Neural-network predictions for materials that may not exist (not first-principles results):

Compound, Symmetry, Theory, Magnitude of dh [pC/N]
Ag4ZrSe4, "I-42m, tetragonal", ML-r2SCAN and HSE06, 0.02
TlIO2Br2, "Pca2_1, orthorhombic", ML-DFT-r2SCAN, 18.10
In4PbS8, "R3m, rhombohedral", ML-DFT-r2SCAN, 1.45
KGaO2, Pna21, ML-DFT-r2SCAN, 1.70
Ge3H3NiNaO6, "P2_13, cubic", ML-r2SCAN+U+rVV10 and HSE06, 0.03
Ba5In4Te4Se7, Imm2, ML-r2SCAN+rVV10 and r2SCAN, 0.91
CaGa2Te2S2, "C2, monoclinic", ML-r2SCAN+rVV10 and r2SCAN, 3.34
SrCaBeSb2, "Cmc2_1, orthorhombic", ML-r2SCAN+rVV10 and r2SCAN, 6.14
SrGaO(BO3), "Ccc2, orthorhombic", ML-DFT-r2SCAN, 1.03
Gd2MoO6, "I-42m, tetragonal", ML-r2SCAN and HSE06, 0.00
Pb2MnSn2O7, "P-42_1m, tetragonal", ML-r2SCAN+U and HSE06, 0.17
Hg3ZnTe4, "I-42m, tetragonal", ML-r2SCAN+rVV10 and r2SCAN, 0.06
Cd3BeSe4, "P-43m, cubic", ML-DFT-r2SCAN, 0.03
Zn2RhO(PO4)2, I4cm, ML-r2SCAN+U and HSE06, 2.33
Al2SiS, "I-42d, tetragonal", ML-DFT-r2SCAN, 0.03
InGa3Sn2B2S11, "Cmc2_1, orthorhombic", ML-r2SCAN+rVV10 and PBEsol+U, 4.11
AcCeTl9In3Se11, "I-42m, tetragonal", ML-r2SCAN+rVV10 and r2SCAN, 0.86
Cr7SnGe4Ru4Se24, "P2_1, monoclinic", ML-r2SCAN+U and HSE06, 0.64
Li2PtSnS4, Pc, ML-r2SCAN and HSE06, 1.34
Ca3Se2S, Cc, ML-DFT-r2SCAN, 2.97
BaZnS2, "I-42d, tetragonal", ML-DFT-r2SCAN, 0.00
SrCaZnSb2, "Cmc2_1, orthorhombic", ML-r2SCAN+rVV10 and r2SCAN, 7.18
CaSnV2O8, "I-4m2, tetragonal", ML-DFT-r2SCAN, 0.05
ScInCrF6, "C2, monoclinic", ML-r2SCAN+U and HSE06, 5.99
BaAg2SnS4, "I222, orthorhombic", ML-DFT-r2SCAN, 0.02
Li8N2Se, "I4_1md, tetragonal", ML-DFT-r2SCAN, 1.14
AgInAt2, "I-42m, tetragonal", ML-r2SCAN+rVV10 and r2SCAN, 0.14
LiAlAs2, "Pca2_1, orthorhombic", ML-DFT-r2SCAN, 1.72
SrAg2SnS4, C2, ML-DFT-r2SCAN, 2.12
CaSi2Sn2N4, Pna21, ML-DFT-r2SCAN, 6.19
Ca5(BO3)3Br, Cm, ML-DFT-r2SCAN, 2.09
Ag2IrSbS4, Pmn21, ML-DFT-r2SCAN, 2.08